Approximate values from a learned model for real and hypothetical materials:

With ML-r²SCAN, we obtain for La12Mg9Cu3Ag6Ru7 [Amm2] a S-wave velocity VS of 1.93 km/s.

Calculations on rhombohedral Co₃Hf₂V [R3̄m] with ML-r²SCAN yield a S-wave velocity VS of 2.70 km/s.